Task: estimate the ML-r2SCAN result for a largely disordered Tl3Ni electrode on a-ZrO2, with 2 O/nm² at the interface (remark: a learned potential made the glass; this method failed a lab check).
Answer: effective work function 4.3 eV